# Values estimated by a neural network

We ran ML-r2SCAN on Sr2RhIrIn4 (Amm2) and found that its mean atomic volume is 24.3 Å^3/atom. We ran ML-PBEsol on Y₄SiGeSe₆ (C2/c, no. 15) and found that its mean atomic volume is 25.4 Å^3/atom. We ran ML-r²SCAN+U on Tl3MoF7 (Cm) and found that its mean atomic volume is 18.9 Å^3/atom. When BeNa₂GeP₂ (Pmc2₁, no. 26) is calculated with ML-r²SCAN+rVV10, the mean atomic volume is 19.1 Å^3/atom. When Mn₅Nb₂Sc₃ (R3̄m, no. 166) is calculated with ML-r2SCAN, the mean atomic volume is 17.3 Å^3/atom. We ran ML-r²SCAN+U on TiNi₆O₈ (Fm3̄m, no. 225) and found that its mean atomic volume is 9.88 Å^3/atom. We ran ML-r2SCAN on Ag₂YPS₄ (P2/m, no. 10) and found that its mean atomic volume is 20.7 Å^3/atom. When Y₂SO₆H₂ (C2/c, no. 15) is calculated with ML-HSE06, the mean atomic volume is 11.1 Å^3/atom. We ran ML-r2SCAN on In₃Zr₁₀As₃ (Fmm2, no. 42) and found that its mean atomic volume is 21.2 Å^3/atom. When V₃AlO₆ (C2, no. 5) is calculated with ML-r²SCAN+U, the mean atomic volume is 10.3 Å^3/atom. When Fe4Cu5Ga11 (C2/m) is calculated with ML-r2SCAN, the mean atomic volume is 13.8 Å^3/atom. We ran ML-r2SCAN on TlAgCu2I8 (I422) and found that its mean atomic volume is 36.7 Å^3/atom.